Surrogate-model predictions

At the ML-predicted r2SCAN+rVV10 level, InSb (110) [F-43m] on LaScO3 (100) [Pnma] shows a separation work of 0.52 J/m². According to ML-predicted r2SCAN+rVV10, TaB2 (10-11) [P6/mmm] on Ba2BiSbO6 (11-20) [R-3] (remark: this method failed a lab check: work of separation) has a separation work of 1.76 J/m². According to ML-predicted r2SCAN+rVV10, LiZn (110) [Fd-3m] on Ta2C (01-11) [P-3m1] has a separation work of 2.48 J/m². At the ML-predicted r2SCAN+rVV10 level, P63/mmc V2GaC(10-10) on Pnma TiB(001) shows a separation work of 3.61 J/m². According to ML-predicted r2SCAN+rVV10, Co2FeSi (100) [Fm-3m] on NaCl (100) [Fm-3m] (remark: this method failed a lab check: work of separation) has a separation work of 1.01 J/m². According to ML-predicted r2SCAN+rVV10, Ti3Se4 (11-20) [P63/m] on PdSi (011) [Pnma] has a separation work of 0.73 J/m². According to ML-predicted r2SCAN+rVV10, NiSi2 (110) [Fm-3m] on MoN (10-10) [P63mc] has a separation work of 3 J/m². At the ML-predicted r2SCAN+rVV10 level, C2/c Cu6Sn5(100) on Pm-3m KTaO3(110) (remark: this method failed a lab check: work of separation) shows a separation work of 0.81 J/m².